Estimated by a model fitted to DFT

Compound & Case & Theory & Fixed-charge binding energy (q = -2) [eV] \\
\hline
monoclinic HfO2 & single Ca atom replacing Hf immediately neighbouring an interstitial Ni atom & ML-estimated HSE06 & 0.46 \\